Estimates, from a fitted model

Columns: ML-estimated band gap [eV]; ML-estimated shear modulus G [GPa]; ML-estimated enthalpy of formation [eV/atom]
K3Si(PO3)Cl6 (#194) is 5.67 7.6 -2.1
K2VNaS4 is 2.22 8.3 -1.2
Ca0.89Ba0.11WO4 is 4.76 35.5 -2.8
Rb2Yb2Ni2S3O15 is 3.23 32.2 -2.2
CsPb0.17Sn0.83I3 is 1.28 7.4 -1.0
Mo0.9W0.1S2 is 1.94 40.1 -1.0
Pb0.05Cd0.95I2 is 3.26 8.6 -0.68
Rb3BiO4 is 2.31 13.3 -1.5
lithium chlorate (LiClO3) is 8.09 15.5 -0.78
Er2.25Dy0.75Mg0.5SiS7 is 2.63 34.9 -1.9
CdF3H4N is 6.07 13.2 -1.4
VGeTe3 is 0.29 17.8 -0.34
CsZn0.05Cd0.95AsS3 is 2.57 10.5 -0.78
ErBi2Cl0.4I0.6O4 is 2.23 36.2 -2.1
CaAl2SnSe6 is 2.14 16.6 -1.1
Mn2ZrCl2(SO3)2 is 3.52 24.2 -2.0
Ag0.05Na0.95F is 7.33 27.1 -2.8
SmIO is 4.35 23.5 -3.0
La0.33Sm0.67H3 is 2.19 45.8 -0.61
Cu2Nb4O11 is 1.90 47.2 -2.4
Na4Au2O5 is 2.12 28.6 -1.1
In5AgTe2S6 is 1.48 15.7 -0.59
Ga2SiBaSe6 is 2.82 20.0 -1.1
Pbam Cs2HgS2 is 3.33 7.1 -1.0
K4BiAs3S8 is 1.66 10.6 -0.74
Pb1.9Cd0.05Ga3.06Ir0.01Pt0.01Te1.97 is 0.58 17.3 -0.28
GaAs0.99N0.01 is 1.31 46.8 -0.40
ZnIn2Se0.57Te3.43 is 1.47 17.4 -0.51
Li0.87Ag0.13AlSe2 is 3.38 18.8 -1.2
Cu0.95Ca0.05O (#186) is 1.34 41.7 -0.9
MgSr3V2O9 is 2.96 65 -3.1
Li2In2GeO6 is 4.15 48.8 -2.0